Surrogate-model predictions

When bcc K (110) on rhombohedral YOF (0001) is calculated with surrogate r2SCAN+rVV10 (remark: this method failed a lab check: work of separation), the ideal work of separation (W_sep) is 0.34 J/m^2.
We ran surrogate r2SCAN+rVV10 on hexagonal NbSi2 (10-10) on hexagonal AlB2 (10-11) and found that its ideal work of separation (W_sep) is 2.71 J/m^2.
We ran surrogate r2SCAN+rVV10 on cubic BeSe (111)A on trigonal Er2O2Se (0001) and found that its ideal work of separation (W_sep) is 1.57 J/m^2.
We ran surrogate r2SCAN+rVV10 on cubic YbHg (111) on 6H SiC (0001)B (remark: this method failed a lab check: work of separation) and found that its ideal work of separation (W_sep) is 2.78 J/m^2.